Neural-network predictions for materials that may not exist (not first-principles results)

According to ML-r²SCAN+rVV10, amorphous As13Sb21Ge24Te42 (remark: a learned potential made the glass) has a density of 5.61 g/cm³.

According to ML-r²SCAN+rVV10, amorphous Sn28S36In36 (remark: a learned potential made the glass) has a density of 5.42 g/cm³.

According to ML-r²SCAN+rVV10, amorphous Ga20Ag2S78 (remark: a learned potential made the glass) has a density of 2.72 g/cm³.

According to ML-r²SCAN+rVV10, amorphous Ge20Se52Te28 (remark: a learned potential made the glass) has a density of 4.65 g/cm³.

According to ML-r²SCAN+rVV10, amorphous P2Ge9S63Te26 (remark: a learned potential made the glass) has a density of 3.42 g/cm³.

At the ML-r²SCAN+rVV10 level, amorphous Ni71Ti22Si7 oxide (remark: a learned potential made the glass) shows a density of 4.87 g/cm³.

According to ML-r²SCAN+rVV10, amorphous Ga3Se97 (remark: a learned potential made the glass) has a density of 4.21 g/cm³.

According to ML-r²SCAN+rVV10, amorphous Hf57Nb43 oxynitride with 11% N (remark: a learned potential made the glass) has a density of 7.37 g/cm³.